compound & symmetry & theory & hole effective mass m$_{h}$* [m₀] \\
\hline
C20H28Na2O26Ni & C2/m & ML-r²SCAN+rVV10 & 6.4 \\